Estimated by a model fitted to DFT

compound; method; remark; work of separation [J/m²]
Al (100) (Fm-3m)/NdS2 (100) (P2_1/c) interface; ML-predicted r²SCAN+rVV10; this method failed a lab check: work of separation; 1